However they are worded, all statements below give machine-learned estimates of the named method's results, not calculations or measurements. Some random noise has been added.

Question: For a layer of NiAl(110) on a substrate of α-MoB-type WB(112) with 13.0 atoms of S per square nanometre sandwiched between them (remark: this method has passed no lab check, and failed one on pairs that react), what is the interfacial work of separation (both surfaces relaxed, impurity retained by the one that binds it more strongly) in estimated r2SCAN+rVV10? Answer: 2.2 J/m².
[estimated r2SCAN] The bulk-to-interface transfer energy (dopant energy at the best interface site minus that in the semiconductor) for the vanadium interstitial at the interface of Si(111) with an overlayer of WB2 (remark: an idealized interface) is about -3.3 eV.
What does estimated HSE06 give for the pair binding energy of one Ca atom in place of a host W atom and C substituting for W side by side in monolayer WSe2 (remark: all defects neutral)? 1.4 eV.
Property: interfacial dopant segregation energy; system: the ScGe (CrB type)/Ge(001) heterointerface hosting an interstitial Ti atom (remark: an idealized interface); estimated r2SCAN value: -1.32 eV.
For S occupying one Si site where amorphous In0.8Nb0.2O1.7 meets Si(001) (remark: an idealized interface; a learned potential made the glass), the bulk-to-interface transfer energy (dopant energy at the best interface site minus that in the semiconductor) expected from estimated r2SCAN is about -1.5 eV.
For an overlayer of Al(001) on rock salt-type NaF(110) with C at a dose of 9.0e14 cm^-2 at the buried interface (remark: not checked against measurements), the relaxed separation work (lower of the values for leaving the impurity on the film or on the substrate) expected from estimated r2SCAN is about 0.9 J/m².
The estimated HSE06 functional places the defect-pair binding energy (all species neutral, positive for attraction) for a single Au atom replacing In with the Ta interstitial as its nearest neighbour in InGaZnO4 (P2/m) at 4.81 eV.
The table lists the estimated r2SCAN+rVV10 separation energy per unit area (after relaxation, impurity kept on the side that minimizes the energy) for the Mo(110)/La2O3(0001) (A-type sesquioxide structure) stack with an amount of Cr equivalent to 1.00 ML between the layers (remark: this method failed a lab check: a work of adhesion's change between two substrates) as 2.2 J/m2.
With exchange and correlation described by estimated HSE06, the neutral-pair binding energy (positive when the pair is more stable than its separate neutral parts) for the first-neighbour pair formed by Ca substituting for Ge and S at an interstitial site in Ge (Fd-3m) is about 2.1 eV.
Here the bulk-to-interface transfer energy (dopant energy at the best interface site minus that in the semiconductor) for one Na atom in an interstitial position at the interface between amorphous AlO1.29N0.14 and Si(001) (remark: an idealized interface; a learned potential made the glass) is given by estimated r2SCAN as -2.8 eV.
Density functional theory with estimated HSE06 puts the binding energy for ZnO with the Hf_i defect sitting right next to an interstitial Na atom (remark: all defects neutral) at 1.1 eV.
For the complex formed when a single Ni interstitial joins a monovacancy with four Mg substituted in its first shell in germanium (remark: all defects neutral), the binding energy of the added interstitial at the estimated HSE06 level of theory is 1.8 eV.
The estimated HSE06 number for the pair stabilization energy (energy saved by combining two neutral defects into a neutral complex) of zircon, ZrSiO4 with the Cr_i defect sitting right next to the Ti interstitial is about 1.2 eV.
For SiGe with interstitial Al sitting right next to Hf at a site normally held by Si, we find the estimated HSE06 neutral complex binding energy to be 2.9 eV.
The value we adopt for the estimated r2SCAN+rVV10 relaxed adhesion energy (work per area to split the interface, minimized over which surface keeps the impurity) of Nb(110) in contact with Ta2C(0001) (anti-CdI2 structure) across an interface containing 1/3 ML of F (remark: this method has passed no lab check, and failed one on pairs that react) is about 3.6 J/m2.
